Approximate values from a learned model for materials that may not exist (not first-principles results)

[ML-DFT-r2SCAN] tetragonal RuCu₂Co (P4/mmm, #123): interband ε2 (3 eV) = 15.4
[ML-DFT-r2SCAN] monoclinic NiSnSbP₂ (Cm, #8): interband ε2 (3 eV) = 19.9
[ML-DFT-r2SCAN] tetragonal TiV₂W₅ (I4/mmm, #139): interband ε2 (3 eV) = 19.5
[ML-DFT-r2SCAN] cubic La₄Pd₁₂Ga (Im-3m, #229): interband ε2 (3 eV) = 16.5
[ML-DFT-r2SCAN] monoclinic Ba₇Ag₄Au (Cm, #8): interband ε2 (3 eV) = 3.92
[ML-DFT-r2SCAN] tetragonal La₈Zn (I4/mmm, #139): interband ε2 (3 eV) = 7.48
[ML-DFT-r2SCAN] orthorhombic La₄PtGaO (Cmcm, #63): interband ε2 (3 eV) = 8.0
[ML-DFT-r2SCAN] orthorhombic CaIn₃Ge₄ (F222, #22): interband ε2 (3 eV) = 18.3